# Predictions of a model fitted to DFT for real and hypothetical materials (not simulated directly)

Within an ML model of the study of adsorption in HSE06 (starting from r2SCAN's structures), rhombohedral Pt3 Si2 (2-1-16) [R-3] is found to have a HSE06 adsorption energy of O of -0.46 eV.